Surrogate-model predictions

alpha-quartz SiO2 (space group P3221), Fe on Si's site next to N on O's site by estimated hybrid DFT (HSE06) -> association energy for Fe_Si⁰ + N_O⁰ → (Fe_Si-N_O)⁰ (positive means attraction) 1.44 eV
monoclinic ZrO₂, Ba–La defect pair (Ba_Zr–La_Zr) by surrogate hybrid DFT (HSE06) -> association energy for Ba_Zr⁰ + La_Zr⁰ → (Ba_Zr-La_Zr)⁰ (positive means attraction) 0.63 eV
gallium nitride GaN, C–La defect pair (C_N–La_Ga) by ML-estimated hybrid DFT (HSE06) -> association energy for C_N⁻¹ + La_Ga⁰ → (C_N-La_Ga)⁻¹ (positive means attraction) -0.35 eV
bixbyite In₂O₃, Fe–In defect pair (Fe_In–Inᵢ) by ML-hybrid DFT (HSE06) -> association energy for Fermi energy at mid-gap (positive means attraction) 1.57 eV
gallium arsenide GaAs, Ba–In defect pair (Ba_Ga–In_Ga) by ML-estimated hybrid DFT (HSE06) -> association energy for Ba_Ga⁻¹ + In_Ga⁰ → (Ba_Ga-In_Ga)⁻¹ (positive means attraction) -0.01 eV
Ge, In–Zn defect pair (In_Ge–Zn_Ge) by estimated hybrid DFT (HSE06) -> association energy for In_Ge⁻¹ + Zn_Ge⁻² + 2 h⁺ → (In_Ge-Zn_Ge)⁻¹ (positive means attraction) 0.06 eV
antiferrodistortive SrTiO₃, Ag–Fe defect pair (Ag_Sr–Fe_Sr) by surrogate hybrid DFT (HSE06) -> association energy for Ag_Sr⁺¹ + Fe_Sr⁺¹ + h⁺ → (Ag_Sr-Fe_Sr)⁺³ (positive means attraction) 0.18 eV
aluminum arsenide AlAs, vacancy–vacancy defect pair (V_As–V_As) by surrogate hybrid DFT (HSE06) -> association energy for neutral pair from neutral constituents (positive means attraction) 1.3 eV
Si, substitutional Pt paired with an interstitial vanadium atom by estimated hybrid DFT (HSE06) -> association energy for Pt_Si⁻¹ + vanadiumᵢ⁰ → (Pt_Si-vanadiumᵢ)⁻¹ (positive means attraction) 1.54 eV
cubic Sc₂O₃ (space group Ia3̄), Fe–Sc defect pair (Feᵢ–Scᵢ) by estimated hybrid DFT (HSE06) -> association energy for Feᵢ⁺¹ + Scᵢ⁺² → (Feᵢ-Scᵢ)⁺³ (positive means attraction) 0.35 eV
gallium antimonide GaSb, vacancy–Cu defect pair (V_Sb–Cuᵢ) by ML-predicted hybrid DFT (HSE06) -> association energy for Fermi energy at the valence band edge (positive means attraction) 0.62 eV
hexagonal La₂O₃ (space group P3̄m1), Al–Si defect pair (Al_La–Si_La) by ML-predicted hybrid DFT (HSE06) -> association energy for Al_La⁰ + Si_La⁻¹ → (Al_La-Si_La)⁻¹ (positive means attraction) 0.33 eV
indium phosphide InP, Cu–N defect pair (Cuᵢ–Nᵢ) by ML-hybrid DFT (HSE06) -> association energy for Cuᵢ⁺¹ + Nᵢ⁰ → (Cuᵢ-Nᵢ)⁺¹ (positive means attraction) 0.39 eV
cubic BAs (space group F4̄3m), S–C defect pair (S_As–Cᵢ) by estimated hybrid DFT (HSE06) -> association energy for neutral pair from neutral constituents (positive means attraction) 0.94 eV
2H-WSe₂ (space group P6₃/mmc), F–H defect pair (F_Se–Hᵢ) by estimated hybrid DFT (HSE06) -> association energy for F_Se⁻¹ + Hᵢ⁰ → (F_Se-Hᵢ)⁻¹ (positive means attraction) 0.99 eV
4H-SiC, Be–Zn defect pair (Be_Si–Zn_C) by ML-predicted hybrid DFT (HSE06) -> association energy for Be_Si⁰ + Zn_C⁺¹ → (Be_Si-Zn_C)⁺¹ (positive means attraction) 3.01 eV
tungstenite (WS₂) (space group P6₃/mmc), As–Nb defect pair (As_S–Nb_W) by surrogate hybrid DFT (HSE06) -> association energy for As_S⁰ + Nb_W⁻¹ → (As_S-Nb_W)⁻¹ (positive means attraction) -0.09 eV
BN (space group F4̄3m), In–Si defect pair (In_B–Si_N) by ML-hybrid DFT (HSE06) -> association energy for In_B⁰ + Si_N⁻¹ → (In_B-Si_N)⁻¹ (positive means attraction) -0.12 eV
indium gallium zinc oxide InGaZnO₄ (space group P2/m), P–Be defect pair (P_Zn–Beᵢ), compositionally ordered alloy by ML-estimated hybrid DFT (HSE06) -> association energy for Fermi energy at the valence band edge (positive means attraction) -1.49 eV
rhombohedral LaAlO₃, Ca–Mn defect pair (Ca_Al–Mnᵢ) by ML-hybrid DFT (HSE06) -> association energy for Ca_Al⁻¹ + Mnᵢ⁺⁴ → (Ca_Al-Mnᵢ)⁺³ (positive means attraction) 1.06 eV
β-Si3N4 (space group P63/m), Mg on Si's site next to S on N's site by estimated hybrid DFT (HSE06) -> association energy for Mg_Si⁰ + S_N⁺¹ → (Mg_Si-S_N)⁺¹ (positive means attraction) 1.55 eV
rutile TiO₂, F–Na defect pair (F_O–Na_Ti) by ML-estimated hybrid DFT (HSE06) -> association energy for F_O⁺¹ + Na_Ti⁻¹ + h⁺ → (F_O-Na_Ti)⁺¹ (positive means attraction) 0.56 eV
alpha-SnO, In–Si defect pair (In_Sn–Si_O) by ML-hybrid DFT (HSE06) -> association energy for Fermi energy at the valence band edge (positive means attraction) 1.63 eV
Si₂N₂O (space group Cmc2₁), C–H defect pair (C_O–Hᵢ) by ML-hybrid DFT (HSE06) -> association energy for Fermi energy at mid-gap (positive means attraction) 3.45 eV